Properties predicted by machine learning for known or invented materials (not calculations):

Ca-Ni-Mg compound CaNiMg6 (space group #123); ML-r²SCAN; imaginary part of the dielectric constant due to interband transitions at 1 eV 32.3
Ti4Mn2Zn18CuPd6 (space group R-3m); ML-r²SCAN; imaginary part of the dielectric constant due to interband transitions at 1 eV 42.2
yttrium iron antimonide Y2Fe2Sb (space group #63); ML-r²SCAN; imaginary part of the dielectric constant due to interband transitions at 1 eV 23.7
Fe3Co4In (space group P4/mmm); ML-r²SCAN; imaginary part of the dielectric constant due to interband transitions at 1 eV 17.8
Hf-Ag-Ga-Al compound Hf4AgGa2Al (space group #166); ML-r²SCAN; imaginary part of the dielectric constant due to interband transitions at 1 eV 34.3
Ta-Nb-Cr compound Ta2NbCr (space group #123); ML-r²SCAN; imaginary part of the dielectric constant due to interband transitions at 1 eV 28.1
Rh6Zn5Ga (space group Cmmm); ML-r²SCAN; imaginary part of the dielectric constant due to interband transitions at 1 eV 10.4
Cr4MnAl (space group P4/mmm); ML-r²SCAN; imaginary part of the dielectric constant due to interband transitions at 1 eV 19.5
Y-Pd-Cu compound Y3Pd3Cu (space group #63); ML-r²SCAN; imaginary part of the dielectric constant due to interband transitions at 1 eV 38.4
Ti-Cu-Pd-Rh compound Ti8Cu12Pd3Rh9 (space group #194); ML-r²SCAN; imaginary part of the dielectric constant due to interband transitions at 1 eV 38.4
GaZr4Ag (space group P4/mmm); ML-r²SCAN; imaginary part of the dielectric constant due to interband transitions at 1 eV 38.2
SrMgAu4Al2 (space group R-3m); ML-r²SCAN; imaginary part of the dielectric constant due to interband transitions at 1 eV 37.2
vanadium ruthenium silicide V6RuSi (space group #200); ML-r²SCAN; imaginary part of the dielectric constant due to interband transitions at 1 eV 65
DyGaAl (space group P63/mmc); ML-r²SCAN; imaginary part of the dielectric constant due to interband transitions at 1 eV 18.2
Sr2AuIn2 (space group P4/mbm); ML-r²SCAN; imaginary part of the dielectric constant due to interband transitions at 1 eV 26.4
TiRhPtCu (space group Pmmm); ML-r²SCAN; imaginary part of the dielectric constant due to interband transitions at 1 eV 26.4